Nb3Fe on amorphous HfSiO4
functional: ML-r2SCAN
remark: a learned potential made the glass; this method failed a lab check
effective work function (EWF): 4.05 eV

Os3Ir gate electrode on a-HfO2
functional: ML-r2SCAN
remark: a learned potential made the glass; this method failed a lab check
effective work function (EWF): 4.46 eV

Co3Mo gate electrode on a-ZrO2, with 4.5 interfacial O atoms per nm²
functional: ML-r2SCAN
remark: a learned potential made the glass; this method failed a lab check
effective work function (EWF): 4.66 eV

crystalline Pt3Cu gate electrode on a-Al2O3, with 2 interfacial O atoms per nm²
functional: ML-r2SCAN
remark: a learned potential made the glass; this method failed a lab check
effective work function (EWF): 5.86 eV

Ca3Co gate electrode on a-ZrO2
functional: ML-r2SCAN
remark: a learned potential made the glass; this method failed a lab check
effective work function (EWF): 3.55 eV

Ru3Ag gate electrode on a-Al2O3
functional: ML-r2SCAN
remark: a learned potential made the glass; this method failed a lab check
effective work function (EWF): 4.20 eV

crystalline CrNb gate electrode on a-HfO2
functional: ML-r2SCAN
remark: a learned potential made the glass; this method failed a lab check
effective work function (EWF): 3.78 eV

crystalline Hf3NbN4 gate electrode on a-ZrO2, with 4.5 interfacial O atoms per nm²
functional: ML-r2SCAN
remark: a learned potential made the glass; this method failed a lab check
effective work function (EWF): 4.04 eV

crystalline AuNb gate electrode on a-HfO2, with 4.5 interfacial O atoms per nm²
functional: ML-r2SCAN
remark: a learned potential made the glass; this method failed a lab check
effective work function (EWF): 4.37 eV

Mo3Ga gate electrode on a-Al2O3
functional: ML-r2SCAN
remark: a learned potential made the glass; this method failed a lab check
effective work function (EWF): 4.07 eV

Sr3Lu gate electrode on a-Al2O3
functional: ML-r2SCAN
remark: a learned potential made the glass; this method failed a lab check
effective work function (EWF): 3.27 eV

Ca3Nb gate electrode on a-Al2O3
functional: ML-r2SCAN
remark: a learned potential made the glass; this method failed a lab check
effective work function (EWF): 3.29 eV